Estimates, from a fitted model

For each compound: ML-estimated resistivity ρ [μΩ cm]; ML-estimated enthalpy of formation [eV/atom]; ML-estimated bulk modulus [GPa]
Mo0.95Ge0.05P2 | 75 -0.52 212
Nb3Tl2 (space group P6_3/mmc) | 104 0.06 123
Ca5MnSn3 | 165 -0.62 44.2
HoB2Ni2O | 46.9 -1.2 193
SmNiGe2 (space group Cmcm) | 46.4 -0.76 104
AuAl3 | 16.3 -0.31 106
LaCuPS | 131 -1.4 90
Ca4O | 17.7 -1.2 30.6